{"compound": "monoclinic Ca₂MnVO₇", "space_group": "Cm", "method": "ML-r²SCAN+U", "effective mass of a hole (m*h) [m0]": 7.9}
{"compound": "Sr3LiP3AtH7", "space_group": "P21", "method": "ML-DFT-r2SCAN", "effective mass of a hole (m*h) [m0]": 1.22}
{"compound": "triclinic MgV₄O₈", "space_group": "P1̄", "method": "ML-r²SCAN+rVV10, averaged at 300 K", "average effective mass of holes [m0]": 3.8}
{"compound": "orthorhombic MnCuO₂Cl", "space_group": "Cmcm", "method": "ML-DFT-r2SCAN", "effective mass of a hole (m*h) [m0]": 2.76}
{"compound": "BaAlSnH", "space_group": "P3m1", "method": "ML-DFT-r2SCAN", "effective mass of a hole (m*h) [m0]": 0.36}
{"compound": "triclinic SnGeBiSeO₄", "space_group": "P1", "method": "ML-r²SCAN+rVV10", "effective mass of a hole (m*h) [m0]": 1.29}
{"compound": "Pb(CO3)2", "space_group": "R-3", "method": "ML-DFT-r2SCAN", "effective mass of a hole (m*h) [m0]": 4.4}
{"compound": "triclinic C₁₅H₁₂N₄O₄S", "space_group": "P1̄", "method": "ML-r²SCAN+rVV10", "effective mass of a hole (m*h) [m0]": 8.8}
{"compound": "rhombohedral K₃Na₃MgBr₈", "space_group": "R3̄m", "method": "ML-r²SCAN+rVV10", "effective mass of a hole (m*h) [m0]": 4.0}
{"compound": "AgYTiS4", "space_group": "Imma", "method": "ML-DFT-r2SCAN", "effective mass of a hole (m*h) [m0]": 0.56}
{"compound": "cubic Sr₇LiTeSe₃I₇", "space_group": "I4̄3m", "method": "ML-r²SCAN+rVV10", "effective mass of a hole (m*h) [m0]": 3.18}
{"compound": "monoclinic MnSe₃F₉", "space_group": "P2", "method": "ML-DFT-r2SCAN", "effective mass of a hole (m*h) [m0]": 6.4}
{"compound": "trigonal FrRbGeF₆", "space_group": "P3", "method": "ML-DFT-r2SCAN", "effective mass of a hole (m*h) [m0]": 33}
{"compound": "tetragonal CsLiZnSe₂", "space_group": "I4̄m2", "method": "ML-r²SCAN+rVV10", "effective mass of a hole (m*h) [m0]": 1.13}
{"compound": "monoclinic ScFeCl₆", "space_group": "C2/c", "method": "ML-r²SCAN+U+rVV10", "effective mass of a hole (m*h) [m0]": 5.0}
{"compound": "tetragonal Ba₂HgTe₂I₂", "space_group": "P4̄m2", "method": "ML-r²SCAN+rVV10", "effective mass of a hole (m*h) [m0]": 1.00}
{"compound": "monoclinic V₄Fe₅As₂O₂₁", "space_group": "C2/c", "method": "ML-r²SCAN+U", "effective mass of a hole (m*h) [m0]": 13.0}
{"compound": "monoclinic Ba₄Cu₂O₇", "space_group": "C2/m", "method": "ML-r²SCAN+U", "effective mass of a hole (m*h) [m0]": 2.47}
{"compound": "rhombohedral CaRu(BO₃)₂", "space_group": "R3̄", "method": "ML-DFT-r2SCAN", "effective mass of a hole (m*h) [m0]": 6.2}
{"compound": "orthorhombic Sr₂HgSe₃", "space_group": "Pnma", "method": "ML-HSE06 with spin-orbit coupling where it matters, averaged at 300 K, over all directions", "average effective mass of holes with the HSE06 hybrid functional [m0]": 0.91}
{"compound": "triclinic ordered K₀.₁₂₅Na₀.₈₇₅PSeS₂", "space_group": "P1̄", "method": "ML-r²SCAN+rVV10", "effective mass of a hole (m*h) [m0]": 3.9}
{"compound": "monoclinic Rb₂PdPu₃O₁₂", "space_group": "C2/m", "method": "ML-DFT-r2SCAN", "effective mass of a hole (m*h) [m0]": 2.85}
{"compound": "CdGaSbP4S7", "space_group": "I-4", "method": "ML-r²SCAN+rVV10", "effective mass of a hole (m*h) [m0]": 2.18}
{"compound": "WB2S4", "space_group": "P3m1", "method": "ML-r²SCAN+rVV10", "effective mass of a hole (m*h) [m0]": 0.73}
{"compound": "tetragonal AgMnGaS₄", "space_group": "P4₁22", "method": "ML-DFT-r2SCAN", "effective mass of a hole (m*h) [m0]": 1.15}
{"compound": "tetragonal ordered Ga₀.₅In₀.₅Sb", "space_group": "P4̄m2", "method": "ML-r²SCAN, averaged at 300 K, over all directions", "average effective mass of holes [m0]": 0.303}
{"compound": "rhombohedral In₃Sc₃NpS₈", "space_group": "R3̄m", "method": "ML-r²SCAN+rVV10", "effective mass of a hole (m*h) [m0]": 0.41}
{"compound": "SrIn2As2", "space_group": "P21/m", "method": "ML-r²SCAN+rVV10", "effective mass of a hole (m*h) [m0]": 0.44}
{"compound": "triclinic C₁₁H₁₃ON₄Cl", "space_group": "P1", "method": "ML-DFT-r2SCAN", "effective mass of a hole (m*h) [m0]": 10.1}
{"compound": "triclinic Al₁₂H₂₀Cl₂Se₂OPt", "space_group": "P1̄", "method": "ML-r²SCAN+rVV10", "effective mass of a hole (m*h) [m0]": 4.1}
{"compound": "Ba2YNbO6", "space_group": "Fm-3m", "method": "ML-DFT-r2SCAN", "effective mass of a hole (m*h) [m0]": 2.27}
{"compound": "monoclinic LaFeO(PO₄)", "space_group": "Cc", "method": "ML-r²SCAN+U", "effective mass of a hole (m*h) [m0]": 19.3}